Estimates, from a fitted model

Columns: ML-estimated Debye temperature [K]; ML-estimated modulus of compression [gigapascals]; ML-estimated shear modulus [GPa]; ML-estimated total thermal conductivity [W/(cm K)]
C2ReLu (Amm2): 414, 238, 130, 0.16
Fe0.27Ni0.73: 465, 183, 84, 1.4
LaAg0.388Cu0.012Se2: 235, 63, 28.9, 0.008
MgSrSi3: 386, 62, 34.4, 0.035
Ga2Mo3C: 348, 203, 86, 0.11
GaSbTe: 208, 34.0, 21.7, 0.026
ReFeSr2O6: 404, 174, 60, 0.029
LuRh2Sn: 293, 164, 62, 0.36
Ni3S: 352, 152, 56, 0.12
KSe: 188, 18.3, 8.7, 0.011
CaTlZn: 214, 43.6, 23.4, 0.26
In0.8Sn0.2: 115, 41.7, 6.6, 0.49
W2Ba (Fd-3m): 174, 89, 33.6, 0.13
LaRu0.8Ni0.2Si3: 417, 119, 66, 0.15
Os2Eu2O7 (Fd-3m): 393, 197, 82, 0.045
Pt0.9Pd0.1SbS: 250, 110, 37.0, 0.067